Estimates, from a fitted model

For each compound: ML-estimated lattice constant a [Å]; ML-estimated Vickers hardness [gigapascals]
K₂V₂NiO₇ (space group P-42₁m) 7.46 3.75
Nd₂BaS₄ (space group I-43d) 8.81 2.89
Nd₃ErW (space group Pm-3m) 5.888 1.25
Tl₀.₉₇Cu₀.₀₃CrO₂ (space group R3m) 3.462 4.93
Al₀.₉₃Zn₀.₀₇ (space group Fm-3m) 7.03 2.14
BiSO₅ (space group P4/n) 7.77 2.99
Ga2CN2O2 (space group P-3m1) 5.548 7.0
EuCr₂Ga₁₀ (space group P4/nmm) 8.58 3.71